Estimated by a model fitted to DFT

[surrogate HSE06] monoclinic HfO2 in P21/c, In on Hf's site next to Y on Hf's site: complex binding energy (energy released on pairing) for EF at the CBM = -0.15 eV